Output of a DFT surrogate for possibly hypothetical materials.

crystal, symmetry, theory, cohesion energy [eV atom⁻¹]
Cu2MoO3, P3, ML-r²SCAN, 4.97
Ca3Ni2P7, R-3m, ML-r²SCAN, 4.05
CuInSb2, R3m, ML-r2SCAN+rVV10, 3.09
F2Ge10O23Zn4, P1, ML-r²SCAN, 4.65